Machine-learning estimates, not calculations

orthorhombic hafnium oxide (space group Pca2₁), O vacancy neighboring K at the Hf position; ML-estimated DFT-HSE06 (remark: shallow levels aren't counted); (+/−) transition level above the valence band 1.26 eV
θ-alumina (space group C2/m), Cu interstitial defect neighboring P at the O position; ML-DFT-HSE06 (remark: shallow levels aren't counted); (4+/3+) transition level above the valence band 0.57 eV
beta-gallium oxide, native O interstitial neighboring I at the O position; surrogate DFT-HSE06 (remark: shallow levels aren't counted); (3+/2+) triple donor level above the valence band 0.8 eV
low quartz (silica), Cu interstitial defect neighboring an O-on-Si antisite; estimated DFT-HSE06 (remark: shallow levels aren't counted); (0/−) acceptor level above the valence band 4.23 eV
orthorhombic disilicon dinitride oxide (space group Cmc2₁), Zr at the Si position neighboring Y at the Si position; surrogate DFT-HSE06 (remark: shallow levels aren't counted); (0/−) acceptor level above the valence band 1.55 eV
monoclinic ordered Hf₀.₅Zr₀.₅O₂ (space group Pc), Li interstitial defect neighboring Fe at the Zr position, chemically ordered alloy; estimated DFT-HSE06 (remark: shallow levels aren't counted); (−/2−) double acceptor level above the valence band 5.01 eV
4H-silicon carbide, Ni interstitial defect neighboring a native C interstitial; ML-DFT-HSE06 (remark: shallow levels aren't counted); (+/0) donor level above the valence band 1.36 eV
monoclinic ZrO2 (space group P21/c), Nb on Zr's site next to Ni on Zr's site; ML-estimated DFT-HSE06 (remark: shallow levels aren't counted); (2+/+) double donor level above the valence band 0.4 eV